Surrogate-model predictions

Task: estimate the estimated r2SCAN+rVV10 result for hexagonal CdSe(11-20) covered by WC-type MoP(10-10) (remark: this method failed a lab check: work of separation).
Answer: interface separation energy 0.75 J/m^2

Q: What does estimated r2SCAN+rVV10 give for P-3m1 PtTe2(0001) on P63/mmc ZrNi3(0001)?
A: The interface separation energy is 1.95 J/m^2.

Q: What does estimated r2SCAN+rVV10 give for L12 Ni3Si(110) covered by monoclinic TaSe3(10-2)?
A: The interface separation energy is 2.09 J/m^2.

Q: What does estimated r2SCAN+rVV10 give for tetragonal SnO2(100) covered by α-Pt2Si(100) (remark: this method failed a lab check: work of separation)?
A: The interface separation energy is 1.42 J/m^2.

Task: estimate the estimated r2SCAN+rVV10 result for Pnma Sb2S3(100) on P2/c GdTaO4(001).
Answer: interface separation energy 0.37 J/m^2

Q: What does estimated r2SCAN+rVV10 give for P42/mnm TaO2(100) on F-43m LiZnN(100) (remark: this method failed a lab check: work of separation)?
A: The interface separation energy is 0.95 J/m^2.

Q: What does estimated r2SCAN+rVV10 give for tetragonal AlGaAs2(100) [zincblende (110)] covered by cubic ScPtSb(110)?
A: The interface separation energy is 1.33 J/m^2.

Task: estimate the estimated r2SCAN+rVV10 result for CuPd(110) deposited on TiB(210) (FeB type) (remark: this method has passed no lab check, and failed one on pairs that react).
Answer: work of interfacial separation per unit area 4.05 J/m^2

Q: What does estimated r2SCAN+rVV10 give for hcp Os(0001) covered by C15 MgCu2(100)?
A: The interface separation energy is 3.59 J/m^2.

Q: What does estimated r2SCAN+rVV10 give for tetragonal Sn(110) covered by hexagonal MoC(10-11)?
A: The interface separation energy is 2.44 J/m^2.

Q: What does estimated r2SCAN+rVV10 give for Fd-3m YPt2(111) on P-31m Ta2N(11-2-1)?
A: The interface separation energy is 3.95 J/m^2.

Task: estimate the estimated r2SCAN+rVV10 result for tetragonal SnO2(110) covered by cubic SrHg(110) (remark: this method failed a lab check: work of separation).
Answer: interface separation energy 2.13 J/m^2

Q: What does estimated r2SCAN+rVV10 give for 1:2 ordered perovskite Ba3MgNb2O9(10-12) covered by hexagonal NbN(10-10) (remark: this method failed a lab check: work of separation)?
A: The interface separation energy is 1.29 J/m^2.

Task: estimate the estimated r2SCAN+rVV10 result for Fm-3m Cu(111) on Pnma YCuS2(001) (remark: this method failed a lab check: work of separation).
Answer: interface separation energy 0.87 J/m^2

Task: estimate the estimated r2SCAN+rVV10 result for Fd-3m ZnRh2O4(100) on Pa-3 RuSe2(100).
Answer: interface separation energy 1.93 J/m^2

Q: What does estimated r2SCAN+rVV10 give for W(110) on VSi2(0001) (C40 structure) (remark: this method has passed no lab check, and failed one on pairs that react)?
A: The work of interfacial separation per unit area is 5.36 J/m^2.